| formula | symmetry | functional | ΔE$_{f}$ [eV atom⁻¹] |
|---|---|---|---|
| tetragonal Y$_{2}$MgIr$_{2}$CuAl$_{2}$ | No. 115 | ML-DFT (r2SCAN) | -0.7 |